Machine-learning estimates, not calculations

Calculations on the (I_O–Hᵢ) defect complex in orthorhombic hafnium oxide [Pca2₁, No. 29] with ML-HSE06 (remark: shallow levels aren't counted) yield a transition level above valence band (+6/+4) of 0.27 eV.
Calculations on the (Ti_Si–Mnᵢ) defect complex in 4H-silicon carbide with ML-HSE06 (remark: shallow levels aren't counted) yield a transition level above valence band (+2/+1) of 1.01 eV.